Estimates, from a fitted model

Columns: ML-estimated melting temperature [K]; ML-estimated Debye temperature θ_D [K]; ML-estimated thermal conductivity [W m⁻¹ K⁻¹]; ML-estimated modulus of compression [GPa]
Ge₂O₄Si 990, 380, 3.30, 43.1
CaFe₁₀Ga₂ 1439, 381, 12.3, 119
Se₄SiSrZn 1284, 234, 1.02, 38.3
Tb₂Te₃ 1797, 203, 1.06, 54
orthorhombic Br₂Te (#62) 498, 126, 0.89, 13.3
IMnNaO₆ 1029, 373, 3.37, 59
RbBa₀.₅Ca₀.₅F₃ 1356, 293, 1.55, 43.7
Pd3In2Se2 1068, 200, 8.8, 82
Au₂Cr 1527, 213, 30.7, 134
Br₃ErSe₂Sn₂ 898, 165, 0.59, 27.8
Fe₆MnSn₄ 1288, 310, 7.2, 93
CeNa₈O₂₁Sb₆ 1387, 438, 2.92, 89
orthorhombic Cs₂F₄Pd (#64) 881, 168, 1.01, 22.1
B₄Br₃Fe₄O₁₀ 1121, 351, 6.4, 51
H₆O₇PPr 788, 379, 1.15, 50.0
Cl₃CsF₄ 309, 151, 0.83, 11.0
Al₁.₆Fe₀.₄O₃ 1956, 826, 9.3, 218
BaTl2 (Imma) 980, 139, 2.77, 30.2
BeCs₂F₄ 813, 191, 1.01, 22.4
Co₂Fe 1728, 442, 119, 170
NdB (Fm-3m) 1732, 303, 17.2, 72
orthorhombic SiTi₂ (#62) 2377, 593, 25.6, 141
BrO 270, 139, 2.15, 8.9
Ag9BiSe6 (I4/mcm) 981, 147, 0.199, 52
C₅Cs₃N₃O₇Rb₂ 733, 173, 0.83, 18.8
CI₃ 358, 110, 1.43, 9.0
K₂PdS₃ 917, 229, 1.76, 27.0
Ti2.11Mn0.89 1502, 426, 11.2, 128
tetragonal CdCl₅Rb₃ (#140) 844, 161, 0.85, 15.7
Li0.1Na0.9AsSe2 691, 188, 0.80, 21.3
Rh0.0067Ir0.6633Se2 1360, 273, 4.04, 99
Y2HfSe5 1815, 255, 1.26, 75